Values estimated by a neural network.

We ran ML-r2SCAN on Al4C2SeS (space group P21) and found that its gap slope with pressure is -8 meV/GPa.